Formula & Symmetry & Case & Theory & Formation energy of a pair of neighbouring anti-site defects [eV] \\
\hline
MgNbNi2 & P4/mmm & nickel–magnesium anti-site defect pair, charge: 0 & ML-DFT (r2SCAN) & 1.17 \\
SnGe2Se3 & P21/m & Ge and Se on each other's sites, charge: 0 & ML-DFT (r2SCAN) & 1.84 \\
Sc2Ir3Si2 & C2/m & iridium–silicon anti-site defect pair, charge: 0 & ML-DFT (r2SCAN) & 2.25 \\
SrAl2Si2 & P-3m1 & Al and Si on each other's sites, charge: 0 & ML-DFT (r2SCAN) & 1.88 \\
spinel CoGa2O4 & - & cobalt–gallium anti-site defect pair, charge: 0 & ML-r2SCAN+U & 0.70 \\
Ni3TiTe4 & P-43m & tellurium–titanium anti-site defect pair, charge: 0 & ML-DFT (r2SCAN) & 3.40 \\
YRh3B & Pm-3m & rhodium–yttrium anti-site defect pair, charge: 0 & ML-DFT (r2SCAN) & 5.44 \\
Ni2V2O7 & P21/c & Ni and V on each other's sites, charge: 0 & ML-r2SCAN+U & 2.88 \\
LaCu2Al & R-3m & lanthanum–copper anti-site defect pair, charge: 0 & ML-DFT (r2SCAN) & 2.94 \\
Ca10Mg3MoO4 & P2_1 & molybdenum–calcium anti-site defect pair, charge: 0 & ML-r2SCAN+rVV10 & 2.92 \\
AuGe2 & Cmcm & germanium–gold anti-site defect pair, charge: 0 & ML-DFT (r2SCAN) & 0.74 \\
LiMgPdSn-type MnCoNiAl & - & nickel–aluminum anti-site defect pair, charge: 0 & ML-DFT (r2SCAN) & 1.41 \\
Zr2Pd7 & Cmcm & Pd and Zr on each other's sites, charge: 0 & ML-DFT (r2SCAN) & 1.93 \\
CoPtO2 & R-3m & Co and Pt on each other's sites, charge: 0 & ML-r2SCAN+U & 3.35 \\
ZrAl3 & Pm-3m & aluminum–zirconium anti-site defect pair, charge: 0 & ML-DFT (r2SCAN) & 2.11 \\
Ca4CuAl3 & Pmm2 & aluminum–copper anti-site defect pair, charge: 0 & ML-DFT (r2SCAN) & 0.21 \\
C23H14N2 & P2_1 & hydrogen–carbon anti-site defect pair, charge: 0 & ML-DFT (r2SCAN) & 0.53 \\
LaY3Ru & P-1 & yttrium–ruthenium anti-site defect pair, charge: 0 & ML-DFT (r2SCAN) & 2.46 \\
CuNi3 & Pm-3m & Ni and Cu on each other's sites, charge: 0 & ML-DFT (r2SCAN) & 0.05 \\
NaMn11Ge2O26 & Cmmm & manganese–germanium anti-site defect pair, charge: 0 & ML-r2SCAN+U & -0.09 \\
HfP2S7 & Fddd & phosphorus–sulfur anti-site defect pair, charge: 0 & ML-r2SCAN+rVV10 & 3.74 \\
Cu4Zn5 & P4/mmm & copper–zinc anti-site defect pair, charge: 0 & ML-r2SCAN+rVV10 & 0.01 \\
Fe3Si4Ni9 & C2/m & nickel–silicon anti-site defect pair, charge: 0 & ML-DFT (r2SCAN) & 0.90 \\
Gd6Zn23P & Fm-3m & Gd and Zn on each other's sites, charge: 0 & ML-DFT (r2SCAN) & 2.63 \\